Surrogate-model predictions

{"compound": "hexagonal Hf2S(10-10)/face-centered cubic Al(100) junction", "method": "estimated r²SCAN+rVV10", "work of separation W_sep [J m-2]": 2.03}
{"compound": "tetragonal TiH2(101)/hexagonal SrPd5(11-21) junction", "method": "estimated r²SCAN+rVV10", "work of separation W_sep [J m-2]": 2.57}
{"compound": "I4/mmm ZrH2(112) on I4/mcm Mo5Si3(100)", "method": "estimated r²SCAN+rVV10", "work of separation W_sep [J m-2]": 3.17}
{"compound": "face-centered cubic Pt(100)/cubic PrB6(111) junction", "method": "estimated r²SCAN+rVV10", "work of separation W_sep [J m-2]": 3.44}